Surrogate-model predictions

Task: estimate the ML-predicted HSE result for the I_O-P_Hf associate in hafnia (HfO2) (space group Pca21) (remark: shallow levels aren't counted).
Answer: transition level above valence band (+2/0) 4.05 eV

Task: estimate the ML-predicted HSE result for the Sc_Zn-Ni_i associate in wurtzite zinc(II) oxide (remark: shallow levels aren't counted).
Answer: transition level above valence band (+2/+1) 1.65 eV

Task: estimate the surrogate HSE result for the Cl_C-Te_Si associate in 4H-silicon carbide (space group P63mc) (remark: shallow levels aren't counted).
Answer: transition level above valence band (0/-1) 2.97 eV

Task: estimate the ML-predicted HSE result for Y on Si's site next to interstitial Fe in alpha-quartz SiO2 (space group P3221) (remark: shallow levels aren't counted).
Answer: transition level above valence band (0/-1) 5.47 eV

Q: What does estimated HSE give for the Se_Si-Cu_i associate in diamond cubic silicon (space group Fd-3m) (remark: shallow levels aren't counted)?
A: The transition level above valence band (+2/+1) is 0.11 eV.

Q: What does estimated HSE give for Lu on Si's site next to W on Si's site in zinc-blende SiGe (space group F-43m) (an ordered alloy) (remark: shallow levels aren't counted)?
A: The transition level above valence band (+1/0) is 0.56 eV.

Q: What does estimated HSE give for Li on In's site next to Na on In's site in bixbyite In2O3 (space group Ia-3) (remark: shallow levels aren't counted)?
A: The transition level above valence band (-3/-4) is 2.52 eV.

Q: What does ML-HSE give for the Cl_i-F_i associate in monoclinic gallium(III) oxide (remark: shallow levels aren't counted)?
A: The transition level above valence band (+2/+1) is 0.3 eV.

Task: estimate the ML-HSE result for the Sn_Y-Zr_Y associate in C-type yttria (remark: shallow levels aren't counted).
Answer: transition level above valence band (0/-1) 5.06 eV

Task: estimate the ML-predicted HSE result for the Ga_Hf-Na_Zr associate in ordered Hf0.5Zr0.5O2 (space group Pc) (modeled as an ordered alloy) (remark: shallow levels aren't counted).
Answer: transition level above valence band (-2/-4) 1.98 eV

Task: estimate the ML-estimated HSE result for Cl on As's site next to interstitial O in zinc-blende GaAs (space group F-43m) (remark: shallow levels aren't counted).
Answer: transition level above valence band (+2/0) 0.92 eV

Q: What does estimated HSE give for the V_Ga-V_Ga associate in wurtzite gallium(III) nitride (space group P63mc) (remark: shallow levels aren't counted)?
A: The transition level above valence band (-3/-4) is 2.67 eV.

Task: estimate the ML-estimated HSE result for the Hf_Al-Ni_i associate in sapphire (aluminum oxide) (remark: shallow levels aren't counted).
Answer: transition level above valence band (+3/+2) 2.19 eV

Q: What does ML-HSE give for the V_Al-V_Al associate in wurtzite aluminum nitride (remark: shallow levels aren't counted)?
A: The transition level above valence band (+2/+1) is 0.71 eV.

Task: estimate the surrogate HSE result for the V_N-Cu_i associate in disilicon dinitride oxide (Si2N2O) (space group Cmc21) (remark: shallow levels aren't counted).
Answer: transition level above valence band (-1/-2) 5.82 eV

Q: What does ML-estimated HSE give for the C_N-C_N associate in beta-silicon nitride (remark: shallow levels aren't counted)?
A: The transition level above valence band (+2/+1) is 0.85 eV.

Q: What does ML-HSE give for the Nb_Zr-Ti_Zr associate in monoclinic zirconium dioxide (space group P21/c) (remark: shallow levels aren't counted)?
A: The transition level above valence band (+2/+1) is 0.23 eV.

Task: estimate the surrogate HSE result for the Cl_O-Nb_Mg associate in magnesia (MgO) (space group Fm-3m) (remark: shallow levels aren't counted).
Answer: transition level above valence band (+4/+3) 2.08 eV

Q: What does ML-estimated HSE give for the Mo_B-O_i associate in hexagonal boron nitride (remark: shallow levels aren't counted)?
A: The transition level above valence band (+2/+1) is 0.4 eV.

Task: estimate the ML-estimated HSE result for a substitutional manganese dopant complexed with a monovacancy in diamond (C) (remark: shallow levels aren't counted).
Answer: transition level above valence band (-1/-2) 4.65 eV